# Machine-learning estimates for possibly hypothetical materials

With ML-HSE06, we obtain for KZn2(BO3)Cl2 (space group R32) a high-frequency dielectric constant of 2.30.
With ML-HSE06, we obtain for Sr4Ti11CoBi12O46 (space group C2/m) an estimated band gap of 2.40 eV.
Calculations on an In$_{0.25}$Ga$_{0.75}$As$_{0.75}$Sb$_{0.25}$/CdTe$_{0.3125}$S$_{0.6875}$ heterostructure, coherently strained to (110)-oriented InP with ML-HSE06 with spin–orbit coupling (remark: this method failed a lab check) yield an electron barrier from the first layer into the second layer of 0.00 eV.
With ML-HSE06 with spin–orbit coupling, we obtain for an In$_{0.25}$Ga$_{0.75}$As$_{0.3125}$P$_{0.6875}$/ZnTe$_{0.375}$S$_{0.625}$ heterostructure, coherently strained to (001)-oriented Al$_{0.5}$Ga$_{0.5}$As (remark: this method failed a lab check) an electron barrier from the first layer into the second layer of 0.15 eV.